Rough figures, taken from calculations and perturbed at random

compound  space group  case  functional  remark  result
HfO2  Pca21  1NN complex of Ti at a site normally held by Hf with the H interstitial  approximate HSE06  -  binding energy of the complex formed via Ti_Hf(-1) + H_i(-1) → Ti_Hf–H_i(-2) 0.39 eV
cubic Y2O3  Ia-3  F_O substitutional defect and an interstitial H atom side by side  approximate HSE06  -  neutral-state association energy 4.02 eV
zinc-blende InP  F-43m  complex of a Mg_In substitution and selenium substituting for phosphorus  approximate HSE06  -  neutral complex dissociation energy 2.35 eV
fluorite CaF2  -  vacancy of Ca next to interstitial H  approximate HSE06  -  0/-1 ionization level above the VBM 1.22 eV
wurtzite AlN  P63mc  C on N's site next to Zr on Al's site  approximate HSE06  -  +3/+1 thermodynamic level (from VBM) -0.41 eV
rock-salt MgO  -  B_Mg-Sc_Mg complex  approximate HSE06  -  binding energy of the pair in charge state 0 0.71 eV
Si-I  -  Se_Si-H_i complex  approximate HSE06  -  neutral-state association energy 2.29 eV
θ-Al2O3  -  interstitially diffusing He with charge 0  approximate r2SCAN  -  kinetic barrier to long-range diffusion (along [0 1 0]) 0.71 eV
zinc-blende ZnS  -  single H interstitial directly beside a vacancy on the Zn sublattice  approximate HSE06  -  binding energy with pair and constituents neutral 3.38 eV
zinc-blende AlAs  F-43m  O at a site normally held by As paired with substitutional O on the As site at nearest-neighbour distance  approximate HSE06  the host may rearrange around O_As–O_As(0)  binding energy (positive if they attract) (between neutral defects) 1.85 eV
wurtzite ZnO  -  first-neighbour pair formed by a single O vacancy and a single Ag atom replacing Zn  approximate HSE06  -  binding energy of the neutral pair 2.27 eV
Hf0.5Zr0.5O2 in hafnia's polar orthorhombic form, with Hf and Zr in alternate (001) planes  -  La atom occupying a Hf site next to W in place of one Hf atom  approximate HSE06  some electrons of La_Hf–W_Hf(-4) may be the host's own  -2/-4 level, VBM-referenced 4.88 eV